Properties predicted by machine learning for possibly hypothetical materials:

ML-r²SCAN+rVV10 gives amorphous Nb65La35 oxide (remark: a learned potential made the glass) a mean cation coordination number of 6.34.
ML-r²SCAN+rVV10 gives amorphous La66Sr34 oxide (remark: a learned potential made the glass) a mean cation coordination number of 5.78.
ML-r²SCAN+rVV10 gives Hf0.64Zr0.23Al0.1Ti0.03O1.95 glass (remark: a learned potential made the glass) a mean cation coordination number of 6.27.
ML-r²SCAN+rVV10 gives Te0.54Hf0.32Ti0.14O2 glass (remark: a learned potential made the glass) a mean cation coordination number of 4.92.
ML-r²SCAN+rVV10 gives Ta0.82Al0.1Ba0.08O2.28 glass (remark: a learned potential made the glass) a mean cation coordination number of 5.75.
ML-r²SCAN+rVV10 predicts that amorphous Te58La28Ti14 oxide (remark: a learned potential made the glass) has a mean cation coordination number of 5.12.
ML-r²SCAN+rVV10 gives ZrSiOxNy glass (Zr:Si = 53:47, O:N = 88:12) (remark: a learned potential made the glass) a mean cation coordination number of 5.15.
ML-r²SCAN+rVV10 gives Y0.6Zr0.25Ta0.15O1.775 glass (remark: a learned potential made the glass) a mean cation coordination number of 6.42.
ML-r²SCAN+rVV10 gives Al0.52Sr0.38Si0.1O1.36 glass (remark: a learned potential made the glass) a mean cation coordination number of 5.07.
ML-r²SCAN+rVV10 gives Hf0.38Al0.3La0.17B0.15O1.69 glass (remark: a learned potential made the glass) a mean cation coordination number of 5.53.
ML-r²SCAN+rVV10 gives Ge0.57Hf0.27Ti0.08Bi0.08O1.96 glass (remark: a learned potential made the glass) a mean cation coordination number of 4.92.
ML-r²SCAN+rVV10 predicts that SiNbOxNy glass (Si:Nb = 58:42, O:N = 70:30) (remark: a learned potential made the glass) has a mean cation coordination number of 4.51.